formula  space group  method  plasma frequency [eV]
CaLaNi2As2  P-3m1  ML-r2SCAN  3.41